Estimated by a model fitted to DFT

{"formula": "aluminum nitride (AlN)", "case": "Mn atom occupying an Al lattice site neighboring an Y atom occupying an Al lattice site", "xc": "ML-estimated DFT-HSE06", "remark": "shallow levels aren't counted", "ε(+/0) − Ev [eV]": 1.33}